Estimates from a network trained on simulations for possibly hypothetical materials (not first-principles results)

- orthorhombic N2 Zn1 Zr1 [No. 33], $\mathrm{Fe_{Zn}}$ defect: ML-r2SCAN with HSE06 band edges (remark: further charges may be stable) transition level below conduction band (+1/0) 1.76 eV
- La2In3Ga3Pd2 [I-43m]: ML-r2SCAN absorption of a small sphere in water (400 to 700 nm) 16.2 μm²/μm³
- HgZn2Se2S [Cmc21], Li on Hg's site: ML-r2SCAN+rVV10 with HSE06 band edges (remark: further charges may be stable) transition level below conduction band (0/-1) 1.65 eV
- tetragonal Mg4 Sn2 Sr1 [No. 136]: ML-r2SCAN reflectance (450 nm) 60.2 %
- Ge12H12Cl4N2Fe [P-1]: ML-r2SCAN+rVV10 hole density of states mass 10.8 m_e
- Y4AuPdZn2 [R-3m]: ML-r2SCAN (remark: probably metallic, and in good metals electrons carry most of the heat) minimum lattice thermal conductivity 0.595 W/(m K)
- tetragonal Ge1 O4 Si1 [No. 141], $\mathrm{Ge_{i}}$ defect, in the growth that favours it most: ML-r2SCAN with HSE06 band edges (remark: further charges may be stable) formation energy with Fermi level at valence band top (charge 0) 6.85 eV
- hexagonal Zn3 Zr4 [No. 191]: ML-r2SCAN mean sound speed 3.11 km/s
- monoclinic Li1 Ni2 O14 Sb4 [No. 14]: ML-r2SCAN+U shifted to the HSE06 gap onset of direct absorption at 1 per μm 1.84 eV
- ZnCo2O4 [Fd-3m]: ML-r2SCAN volume 9.26 Å³ per atom
- ScZr2Co3 [P4/mmm]: ML-r2SCAN Poisson ratio 0.257
- tetragonal Ga8 Ge14 Mg7 Rh8 Sr7 [No. 123]: ML-r2SCAN interband ε2 (1.5 eV) 20.2
- tetragonal Ag2 Au1 Ni3 [No. 123]: ML-r2SCAN hydrostatic bulk modulus 149 GPa
- KAl3N3 [C2/m]: ML-r2SCAN shifted to the HSE06 gap refractive index at 589 nm 2.17
- Sc12Nb4Al6Sn3Ru3 [Immm]: ML-r2SCAN reflectance (550 nm) 52.7 %
- monoclinic Cl11 La1 O1 V2 [No. 5]: ML-r2SCAN+rVV10 electron mass (along c) 9.4 m_e